## Cu(Ti) alloy at 450 K
ML-DFT-r2SCAN results
grain boundary segregation free energy: -0.46 eV

## BL TiGeTe
ML-r2SCAN+rVV10 results
remark: this method failed a lab check
work of separation: 0.462 J/m2

## CaLa5In3 (P-62m, hexagonal)
ML-DFT-r2SCAN results
E_form: -0.49 eV atom⁻¹

## Ba3Sr2Mg3 (C2/m)
ML-rev-vdW-DF2 results
E_form: -0.01 eV atom⁻¹

## TlAgPbAs2Se5 (P-1), neutral Se vacancy, Se-rich
ML-DFT-r2SCAN results
formation enthalpy: 1.19 eV

## amorphous Al75Ni25 oxide
ML-r2SCAN+rVV10 results
remark: a learned potential made the glass
E: 150 GPa

## Sr0.5Pb0.5Hf0.5Sn0.5O3/KTaO3 heterojunction (substrate: SrTiO3(001))
an ML model of a dielectric-dependent hybrid + SOC results
remark: this method failed a lab check
VBO (Sr0.5Pb0.5Hf0.5Sn0.5O3 relative to KTaO3): 1.02 eV

## Er2TeO6(111) slab (P42/mnm, tetragonal), from the bulk band edges
ML-DFT-HSE06 results
remark: 4f levels left out
ionization potential (IP): 7.54 eV

## BP(110) with an InBi overlayer
ML-r2SCAN with HSE06 band edges results
remark: this method failed a lab check
electron barrier height: 1.43 eV

## La3YIr2 (C2/m)
ML-DFT-r2SCAN results
compression modulus: 41.6 GPa

## amorphous Zn79Ga11W10 oxide
ML-DFT-r2SCAN results
remark: a learned potential made the glass
εs: 13.8

## Rb4SrGd2ThO8 (C2/m, monoclinic), O vacancy (V(O)) diffusion, ion charge: -2, path: the easiest
ML-HSE06 on a learned potential's paths results
migration barrier: 0.94 eV

## Mg3Ti6Al2V3Ga2 (P-6m2, hexagonal)
ML-DFT-r2SCAN results
compression modulus: 94 GPa

## C6H11N2O4P (P-1, triclinic), temp. 300 K
ML-DFT-r2SCAN results
phonon thermal conductivity of the isotopically pure crystal: 1.63 W/m-K

## CaMnCr4Se8 (F-43m, cubic)
ML-DFT-HSE06 results
ion-clamped dielectric constant: 8.2

## CsGeI3(11-20) covered by hexagonal La(0001)
ML-r2SCAN+rVV10 results
remark: this method failed a lab check
work of separation: 1.51 J/m2

## ScZrPdRh (P4mm, tetragonal)
ML-DFT-r2SCAN results
estimated E_gap: 0.00 eV

## P4/mmm FePd(101) on P-3m1 SrMg2As2(10-11)
ML-r2SCAN+rVV10 with HSE06 band edges results
remark: this method failed a lab check
electron barrier height: 0.64 eV

## GaN channel with an a-Ba0.7B0.3O1.15 dielectric
ML-r2SCAN with hybrid band edges results
remark: a learned potential made the glass; this method failed a lab check
CBO (Ba0.7B0.3O1.15 relative to GaN): 1.38 eV

## amorphous Si71H29 oxynitride with 72% N
ML-r2SCAN+rVV10 results
remark: a learned potential made the glass
ΔEf: -1.40 eV atom⁻¹

## Y9Mg3TiVS14 (Pm-3m, cubic)
ML-DFT-r2SCAN results
compression modulus: 86 GPa

## NaLi7Ti16C4N4 (P4mm, tetragonal)
ML-DFT-r2SCAN results
compression modulus: 67 GPa

## Sb(0001) deposited on CaP(10-10)
ML-r2SCAN+rVV10 with HSE06 band edges results
remark: this method failed a lab check
electron barrier height: 0.44 eV

## ordered In0.5Al0.5As(112) slab (P-4m2, tetragonal)
an ML model of the study of adsorption in HSE06 (starting from r2SCAN's structures) results
ΔE_H* (HSE06): 0.63 eV